Predictions of a model fitted to DFT (not calculations):

- Sr<sub>2</sub>NiH<sub>4</sub> (#194): ML-DFT-r2SCAN c-axis electron effective mass 0.8 m_0
- LiRaAlF<sub>6</sub> (#147): ML-DFT-r2SCAN c-axis electron effective mass 0.5 m_0
- Ba<sub>2</sub>Sr<sub>3</sub>ZrCrO<sub>9</sub> (#140): ML-r²SCAN+U c-axis electron effective mass 1.8 m_0
- Sr<sub>3</sub>CoSbO<sub>7</sub> (#107): ML-r²SCAN+U c-axis electron effective mass 10 m_0
- CaCuCrSe<sub>3</sub> (#11): ML-DFT-r2SCAN c-axis electron effective mass 4 m_0
- Ac<sub>3</sub>(TeO<sub>6</sub>)(ScO<sub>3</sub>) (#173): ML-DFT-r2SCAN c-axis electron effective mass 0.6 m_0
- Na<sub>3</sub>Ba<sub>3</sub>GaAs<sub>4</sub> (#186): ML-r²SCAN+rVV10 c-axis electron effective mass 0.3 m_0
- Ba3Sn2O9 (R-3c): ML-DFT-r2SCAN c-axis electron effective mass 3 m_0